Machine-learning estimates for possibly hypothetical materials (not simulated directly).

Calculations on AgCuK2S4 (I-4) with ML-r2SCAN meta-GGA yield a high-frequency dielectric constant of 6.62.
Calculations on monoclinic Ag₃Bi₃Ca₂O₉Zn (C2/c, no. 15) with ML-r2SCAN meta-GGA yield a high-frequency dielectric constant of 5.44.
Calculations on monoclinic AgZnAlTe₃ (silver zinc aluminum telluride) (Cm, no. 8) with ML-r2SCAN meta-GGA yield an ion-clamped dielectric constant (r²SCAN) of 7.82.
Calculations on orthorhombic K₂O₈Sn₃ (Cmcm, no. 63) with ML-HSE06 hybrid DFT yield a high-frequency dielectric constant of 2.94.
With ML-HSE06, on the structure from r2SCAN, we obtain for orthorhombic Cu₄O₁₃Si₄Tm₂ (Pnma, no. 62) a high-frequency dielectric constant of 3.20.
Calculations on orthorhombic BaMoO₂Se (Cmcm, no. 63) with ML-HSE06 hybrid DFT yield a high-frequency dielectric constant of 5.89.
With ML-r2SCAN meta-GGA, we obtain for trigonal CoO₆TeV (P3̄1c, no. 163) a high-frequency dielectric constant of 6.39.
Calculations on Li3AgPa2Nb2O12 (Pn-3) with ML-HSE06 hybrid DFT yield a high-frequency dielectric constant of 4.53.